Machine-learning estimates, not calculations

Crystal, Symmetry, Case, Theory, Remark, Result
HfSiO4, I41/amd, C at an O site next to Ta on the Si site, ML-estimated HSE06, shallow levels aren't counted, +2/+1 ionization level above the VBM 2.51 eV
quartz-type GeO2, -, nearest-neighbour configuration of Mg at a site normally held by Ge and Mo on the Ge sublattice, ML-predicted HSE06, shallow levels aren't counted, transition level above valence band (0/-1) 3.85 eV
cubic diamond (C), -, Au on C's site next to Mg on C's site, ML-HSE06, shallow levels aren't counted, 0/-1 thermodynamic level (from VBM) 2.6 eV
m-HfO2, -, single Fe interstitial with the P-on-Hf substitution as its nearest neighbour, ML-HSE06, shallow levels aren't counted, transition level above valence band (0/-1) 4.01 eV
rhombohedral LaAlO3, -, substitutional Hf on the La site adjacent to Zn on the La sublattice, ML-predicted HSE06, shallow levels aren't counted, "+2/+1 level, VBM-referenced 0.3 eV"
cuprite (Cu2O), -, Ga_Cu substitutional defect and substitutional Na on the Cu site on neighbouring sites, estimated HSE06, shallow levels aren't counted, "+1/0 level, VBM-referenced 1.33 eV"
hexagonal La2O3, -, As on La's site next to Hf on La's site, ML-predicted HSE06, shallow levels aren't counted, -1/-3 ionization level above the VBM 4.33 eV
cubic BAs, F-43m, nearest-neighbour configuration of the As_B substitutional defect and interstitial Cr, ML-predicted HSE06, shallow levels aren't counted, position of the +1/0 level above the VBM 1.11 eV
anatase TiO2, -, 1NN complex of the As-on-O substitution with P occupying one Ti site, surrogate HSE06, shallow levels aren't counted, ε(+4/+2) referenced to the valence band edge 2.38 eV
cubic ZnS, -, nearest-neighbour pair of a single Si atom replacing S and one Al atom in place of a host Zn atom, estimated HSE06, shallow levels aren't counted, location of ε(+1/0) above the valence band edge 0.98 eV
monoclinic ZrO2, P21/c, "phosphorus in place of one oxygen atom next to an extra, interstitial chromium atom", surrogate HSE06, shallow levels aren't counted, transition level above valence band (+3/+2) 2.12 eV
"In0.5Ga0.5As, with In and Ga in alternate (001) planes (the real alloy is mostly random)", -, complex of F replacing an As atom and F at an As site, surrogate HSE06, shallow levels aren't counted, transition level above valence band (+2/+1) 0.51 eV
α-CaF2, -, K_Ca-V_Ca complex, estimated HSE06, shallow levels aren't counted, 0/-1 ionization level above the VBM 1.61 eV
zinc-blende GaAs, F-43m, complex of Cl at an As site and a Li interstitial, ML-estimated HSE06, shallow levels aren't counted, thermodynamic charge transition level (+3/+1) from the valence band 0.56 eV
"Hf0.5Zr0.5O2 in hafnia's polar orthorhombic form, with Hf and Zr in alternate (001) planes", -, Sr_Zr-W_Hf complex, ML-predicted HSE06, shallow levels aren't counted, (-3/-4) level measured from the valence band maximum 5.2 eV
α-Al2O3, -, interstitial H atom immediately neighbouring the Fe interstitial, surrogate HSE06, shallow levels aren't counted, 0/-1 charge-state transition energy above the VBM 6.12 eV
zinc-blende SiGe, F-43m, "Zn on the Si sublattice paired with substitutional Ta on the Si site at nearest-neighbour distance, an ordered alloy", ML-predicted HSE06, shallow levels aren't counted, transition level above valence band (0/-1) 0.09 eV
bulk hexagonal BN, -, first-neighbour pair formed by Fe at an interstitial site and the Br-on-N substitution, ML-estimated HSE06, shallow levels aren't counted, transition level above valence band (+3/+2) 1.45 eV
beta-Ga2O3, -, nearest-neighbor pair of an Y atom occupying a Ga site and Ag on the Ga site, ML-predicted HSE06, shallow levels aren't counted, +1/0 charge-state transition energy above the VBM 0.61 eV
4H-SiC, -, Pt_Si-Co_i complex, estimated HSE06, shallow levels aren't counted, position of the -1/-2 level above the VBM 2.84 eV
rock-salt MgO, -, interstitial Cl and one B atom in place of a host Mg atom side by side, surrogate HSE06, shallow levels aren't counted, position of the +2/+1 level above the VBM 2.49 eV
zinc-blende InP, -, "Mg_In substitution next to an extra, interstitial Ni atom", surrogate HSE06, shallow levels aren't counted, energy of the 0/-1 transition above the valence band top 0.77 eV
elemental silicon, -, Sn on a lattice site paired with vanadium in an interstitial position, ML-HSE06, shallow levels aren't counted, (2+/+) level relative to the valence band maximum 0.4 eV
wurtzite AlN, P63mc, 1NN complex of As at a site normally held by Al with the Fe_Al substitutional defect, surrogate HSE06, shallow levels aren't counted, ε(-1/-3) − E_V 5.34 eV
β-Si3N4, -, Sb on Si's site next to Sc on Si's site, surrogate HSE06, shallow levels aren't counted, "+1/0 level, VBM-referenced 0.15 eV"
fluorite CeO2, -, As substituting for O next to N replacing an O atom, ML-predicted HSE06, shallow levels aren't counted, thermodynamic charge transition level (+2/0) from the valence band 2.17 eV
"crystalline InGaZnO4, with Ga and Zn ordered in rows", -, nearest-neighbor pair of a magnesium atom occupying an indium site and a silver atom occupying an indium site, ML-estimated HSE06, shallow levels aren't counted, E(0/-1) − E_VBM 0.79 eV
bixbyite In2O3, -, nearest-neighbor pair of Re on the In site and Be substituting for In, ML-estimated HSE06, shallow levels aren't counted, transition level for +2/+1 relative to the VBM 2.29 eV
orthorhombic Si2N2O, -, V_N defect and K occupying one Si site on neighbouring sites, ML-estimated HSE06, shallow levels aren't counted, 0/-1 ionization level above the VBM 2.28 eV
wurtzite GaN, P63mc, one Li atom in an interstitial position as a nearest neighbour of a single Ga vacancy, surrogate HSE06, shallow levels aren't counted, -1/-2 charge-state transition energy above the VBM 1.47 eV
α-quartz SiO2, P3221, single Ca atom replacing Si in the first coordination shell of the Cu_Si substitutional defect, ML-estimated HSE06, shallow levels aren't counted, position of the -3/-4 level above the VBM 4.73 eV
2H-WS2, P63/mmc, Cr_i interstitial beside O substituting for S, estimated HSE06, shallow levels aren't counted, +1/0 charge-state transition energy above the VBM 1.27 eV